Machine-learning estimates, not calculations

1. film of Pm3̄m CoGa(110) on R3m MoS₂(0001): ML-estimated r²SCAN+rVV10 (remark: this method failed a lab check: work of separation) work of separation 0.73 J/m²
2. film of Pnma NiGe(001) on P4/nmm LiOH(001): ML-estimated r²SCAN+rVV10 (remark: this method failed a lab check: work of separation) work of separation 0.35 J/m²
3. film of P4₂/mnm RuO₂(100) on F4̄3m ZnS(110): ML-estimated r²SCAN+rVV10 (remark: this method failed a lab check: work of separation) work of separation 0.62 J/m²
4. film of P6₃/mmc NiSb(101̄0) on P6₃/mmc BN(0001): ML-estimated r²SCAN+rVV10 (remark: this method failed a lab check: work of separation) work of separation 0.32 J/m²
5. film of I4₁/amd Sn(100) on I4/mcm W₂B(211): ML-estimated r²SCAN+rVV10 work of separation 2.67 J/m²
6. Pm-3m RuAl(110) on P6/mmm TiB2(10-11): ML-estimated r²SCAN+rVV10 work of separation 4.66 J/m²
7. film of I4/mmm TaNi₂(001) on P6₃mc BeO(101̄0): ML-estimated r²SCAN+rVV10 (remark: this method failed a lab check: work of separation) work of separation 1.19 J/m²
8. AgMg(110)–SnO2-terminated BaSnO₃(001) (cubic perovskite type) interface: ML-estimated r²SCAN+rVV10 (remark: this method failed a lab check: a work of adhesion's change between two substrates) work of separation 2.07 J/m²
9. film of P6₃/mmc PtSn(101̄0) on R3̄m CsICl₂(112̄0): ML-estimated r²SCAN+rVV10 (remark: this method failed a lab check: work of separation) work of separation 0.34 J/m²
10. film of Pbcn V₂C(010) on P6/mmm ThIr₅(112̄1): ML-estimated r²SCAN+rVV10 work of separation 5.56 J/m²
11. film of F4̄3m ZnS(110) on R3̄ TiNb₃O₆(101̄1): ML-estimated r²SCAN+rVV10 work of separation 0.87 J/m²
12. film of P6/mmm LaGa₂(101̄2) on I4/mmm K₂HgO₂(001): ML-estimated r²SCAN+rVV10 (remark: this method failed a lab check: work of separation) work of separation 1.5 J/m²
13. Zr(0001)–O-terminated PdCoO₂(0001) (delafossite type) interface: ML-estimated r²SCAN+rVV10 (remark: this method has passed no lab check, and failed one on pairs that react) work of separation 6.07 J/m²
14. film of C2/m NbAs₂(001) on P6₃/mmc Ti(101̄0): ML-estimated r²SCAN+rVV10 work of separation 4.47 J/m²
15. film of Fdd2 Ag₂O₃(110) on P4₂/mnm TiO₂(110): ML-estimated r²SCAN+rVV10 work of separation 1.24 J/m²
16. P21/m MoTe2(001) on Fm-3m AgBr(100): ML-estimated r²SCAN+rVV10 (remark: this method failed a lab check: work of separation) work of separation 0.39 J/m²
17. film of P3̄1c Ti₃O(101̄1) on Pm3̄m K₃AuO(110): ML-estimated r²SCAN+rVV10 (remark: this method failed a lab check: work of separation) work of separation 1.96 J/m²
18. Pa-3 PdAs2(110) on R-3m KBiS2(10-14): ML-estimated r²SCAN+rVV10 (remark: this method failed a lab check: work of separation) work of separation 0.64 J/m²
19. film of P6₃/mmc Re(101̄0) on Cmc2₁ Bi₂SiO₅(110): ML-estimated r²SCAN+rVV10 (remark: this method failed a lab check: work of separation) work of separation 1.97 J/m²
20. film of R3̄m CaGa₂As₂(101̄4) on P4/nmm BiOCl(001): ML-estimated r²SCAN+rVV10 work of separation 0.44 J/m²
21. Fm-3m Ca(100) on I4/mcm Mo2B(001): ML-estimated r²SCAN+rVV10 work of separation 2.5 J/m²
22. film of P6₃/mmc PdTe(101̄0) on Fdd2 Au₂O₃(110): ML-estimated r²SCAN+rVV10 (remark: this method failed a lab check: work of separation) work of separation 2.18 J/m²
23. Zr(0001)–Ta₂Si(112) (CuAl2 type) interface: ML-estimated r²SCAN+rVV10 (remark: this method has passed no lab check, and failed one on pairs that react) work of separation 4.24 J/m²
24. P-62m TaN(10-10) on R-3m LiPb(11-20): ML-estimated r²SCAN+rVV10 work of separation 2.49 J/m²